Surrogate-model predictions

HoSn₄As₃SeS₂ in #166; ML-DFT (r2SCAN); shear modulus μ 22.9 GPa
PtSr₂Ge in #63; ML-r2SCAN+rVV10; shear modulus μ 21.3 GPa